Task: estimate the ML-r2SCAN with HSE06 band edges result for P_{O} in Li3PdGa3O8 [R-3m] (remark: further charges may be stable).
Answer: charge-state transition level (+/0) referenced to the VBM 2.08 eV